Estimated by a model fitted to DFT

| formula | functional | work of separation W_sep [J m-2] |
|---|---|---|
| fcc Pt(100) on a cubic LaMg(110) substrate | estimated r2SCAN+rVV10 | 4.76 |
| cubic MgAl₂O₄(111) on a trigonal MgAl₂C₂(0001) substrate | estimated r2SCAN+rVV10 | 2.02 |